formula & space group & method & atomic volume [Å3/atom] \\
\hline
Mo4OBr4 & I4/m & ML-r2SCAN & 23.7 \\